These calculated values have been blurred a little, so none is exact

| formula | symmetry | case | theory | result |
|---|---|---|---|---|
| monoclinic HfO2 | P21/c | Lu_Hf-Zr_Hf complex | approximate HSE06 | transition level above valence band (0/-1) 0.37 eV |
| α-Al2O3 | - | Ti_Al-Zn_Al complex | approximate HSE06 | 0/-1 ionization level above the VBM 4.73 eV |